At the ML-r2SCAN+rVV10 level, rhombohedral RbInSe (R3) shows a m$_h$* (ab plane) of 1.5 m₀.

According to ML-r²SCAN, trigonal Ba$_{10}$(AsO$_4$)$_6$Se (P-3) has a m$_h$* (ab plane) of 18 m₀.

According to ML-r2SCAN+rVV10, Na2SnGeBr6 (R3) has a m$_h$* (ab plane) of 0.8 m₀.

At the ML-r²SCAN level, tetragonal Ba$_3$In$_2$O$_5$Se (P4/mmm) shows a m$_h$* (ab plane) of 0.7 m₀.

At the ML-r²SCAN level, hexagonal La$_4$NS$_3$Cl$_3$ (P6$_3$mc) shows a m$_h$* (ab plane) of 4 m₀.

According to ML-r2SCAN+rVV10, tetragonal stannous selenide (SnSe) (P4/nmm) has a m$_h$* (ab plane) of 0.22 m₀.

According to ML-r²SCAN, tetragonal Sr$_3$Sc$_2$O$_5$Se (P4/mmm) has a m$_h$* (ab plane) of 0.9 m₀.

According to ML-r²SCAN, BaSnTeO6 (P-31c) has a m$_h$* (ab plane) of 6 m₀.